Estimates for ideal, clean interfaces

With ML-predicted r²SCAN+rVV10, we obtain for fluorite-type PrH2 (111) covered by hexagonal TaSi2 (10-11) a work per unit area to separate the interface into two free surfaces of 2.05 J m⁻².
With ML-predicted r²SCAN+rVV10, we obtain for Pu2C3-type Y2C3 (110) covered by hexagonal Ru (0001) a work per unit area to separate the interface into two free surfaces of 2.89 J m⁻².
With ML-predicted r²SCAN+rVV10, we obtain for rhombohedral Ba2PCl (01-12) covered by monoclinic As2Te3 (001) a work per unit area to separate the interface into two free surfaces of 0.58 J m⁻².
With ML-predicted r²SCAN+rVV10, we obtain for hexagonal CuS (0001) covered by L21 Co2MnSn (111) a work per unit area to separate the interface into two free surfaces of 2.81 J m⁻².
With ML-predicted r²SCAN+rVV10, we obtain for Pm-3m MgPd(111) on P-3m1 NiTe2(0001) a work per unit area to separate the interface into two free surfaces of 1.72 J m⁻².
With ML-predicted r²SCAN+rVV10, we obtain for rhombohedral RbErS2 (10-11) covered by TaN (10-11) [P-6m2] (remark: this method failed a lab check: work of separation) a work per unit area to separate the interface into two free surfaces of 1.45 J m⁻².
Calculations on cubic Ge (111) covered by pyrochlore Bi2Ir2O7 (111) with ML-predicted r²SCAN+rVV10 (remark: this method failed a lab check: work of separation) yield a work per unit area to separate the interface into two free surfaces of 1.98 J m⁻².
Calculations on rhombohedral Al2O3 (0001) covered by cubic Ar (111) with ML-predicted r²SCAN+rVV10 yield a work per unit area to separate the interface into two free surfaces of 0.2 J m⁻².
With ML-predicted r²SCAN+rVV10, we obtain for Re(0001) on HfO2(210) (polar orthorhombic hafnia structure) (remark: this method failed a lab check: a work of adhesion's change between two substrates) a reversible work per unit area to separate the interface into two free surfaces of 1.76 J m⁻².
Calculations on orthorhombic Fe3Al2Si4 (021) covered by B2 HoMg (110) with ML-predicted r²SCAN+rVV10 yield a work per unit area to separate the interface into two free surfaces of 2.93 J m⁻².
Calculations on hexagonal CrSi2 (10-10) covered by rock-salt HgPo (110) with ML-predicted r²SCAN+rVV10 (remark: this method failed a lab check: work of separation) yield a work per unit area to separate the interface into two free surfaces of 2.03 J m⁻².
Calculations on the interface between Ga (010) and TaN-terminated ε-TaN-type TaN (11−21) with ML-predicted r²SCAN+rVV10 (remark: this method has passed no lab check, and failed one on pairs that react) yield a reversible work per unit area to separate the interface into two free surfaces of 2.3 J m⁻².
With ML-predicted r²SCAN+rVV10, we obtain for β-Mo2N (001) covered by tetragonal PdHg (101) a work per unit area to separate the interface into two free surfaces of 2.54 J m⁻².
With ML-predicted r²SCAN+rVV10, we obtain for hexagonal NbN (10-11) covered by cubic AuZn (110) a work per unit area to separate the interface into two free surfaces of 3.02 J m⁻².
Calculations on cubic SrPd2 (100) covered by C15 YRh2 (100) with ML-predicted r²SCAN+rVV10 yield a work per unit area to separate the interface into two free surfaces of 3.6 J m⁻².
Calculations on orthorhombic Ag3Sn (100) covered by cubic NdB6 (111) with ML-predicted r²SCAN+rVV10 yield a work per unit area to separate the interface into two free surfaces of 1.33 J m⁻².
Calculations on α-Ta (111) covered by fcc Cu (100) with ML-predicted r²SCAN+rVV10 yield a work per unit area to separate the interface into two free surfaces of 3.7 J m⁻².
Calculations on α-Al (100) covered by δ-Ni2Si (101) with ML-predicted r²SCAN+rVV10 yield a work per unit area to separate the interface into two free surfaces of 3.27 J m⁻².
With ML-predicted r²SCAN+rVV10, we obtain for the interface between Be (0001) and Ti2N (111) (remark: this method has passed no lab check, and failed one on pairs that react) a reversible work per unit area to separate the interface into two free surfaces of 2.92 J m⁻².
With ML-predicted r²SCAN+rVV10, we obtain for the interface between CuAu (101) and Y2SiO5 (001) (remark: this method failed a lab check: a work of adhesion's change between two substrates) a reversible work per unit area to separate the interface into two free surfaces of 0.88 J m⁻².
With ML-predicted r²SCAN+rVV10, we obtain for orthorhombic LiC (011) covered by tetragonal Mo5Si3 (110) (remark: this method failed a lab check: work of separation) a work per unit area to separate the interface into two free surfaces of 1.78 J m⁻².
Calculations on I4/m Hf5Te4(110) on Fd-3m Si(110) with ML-predicted r²SCAN+rVV10 (remark: this method failed a lab check: work of separation) yield a work per unit area to separate the interface into two free surfaces of 1.39 J m⁻².
Calculations on the interface between Cd (0001) and NbC (001) with ML-predicted r²SCAN+rVV10 (remark: this method has passed no lab check, and failed one on pairs that react) yield a reversible work per unit area to separate the interface into two free surfaces of 1.1 J m⁻².
With ML-predicted r²SCAN+rVV10, we obtain for Pna21 BiInO3(110) on P21/c NdSe2(100) a work per unit area to separate the interface into two free surfaces of 0.84 J m⁻².
Calculations on monoclinic HgCdO2 (100) covered by orthorhombic Si2CN4 (100) with ML-predicted r²SCAN+rVV10 yield a work per unit area to separate the interface into two free surfaces of 1.27 J m⁻².
Calculations on Pnma LaScO3(001) on Pnma LaLuO3(001) with ML-predicted r²SCAN+rVV10 yield a work per unit area to separate the interface into two free surfaces of 3.13 J m⁻².
With ML-predicted r²SCAN+rVV10, we obtain for orthorhombic NiGe (101) covered by bcc Ra (110) a work per unit area to separate the interface into two free surfaces of 1.82 J m⁻².
With ML-predicted r²SCAN+rVV10, we obtain for Pm-3m ZrRu(110) on Fm-3m ScB12(110) a work per unit area to separate the interface into two free surfaces of 4.43 J m⁻².
With ML-predicted r²SCAN+rVV10, we obtain for the interface between K (110) and anatase-type TiO2 (001) (remark: this method failed a lab check: a work of adhesion's change between two substrates) a reversible work per unit area to separate the interface into two free surfaces of 1.23 J m⁻².
With ML-predicted r²SCAN+rVV10, we obtain for F-43m InSb(111)A on P-3c1 Mg4Ta2O9(0001) a work per unit area to separate the interface into two free surfaces of 0.59 J m⁻².
With ML-predicted r²SCAN+rVV10, we obtain for Fd-3m HfMo2(111) on P63mc GaN(10-10) (remark: this method failed a lab check: work of separation) a work per unit area to separate the interface into two free surfaces of 3.36 J m⁻².
Calculations on orthorhombic AgCuS (001) covered by L21 Co2FeSi (111) with ML-predicted r²SCAN+rVV10 (remark: this method failed a lab check: work of separation) yield a work per unit area to separate the interface into two free surfaces of 2.71 J m⁻².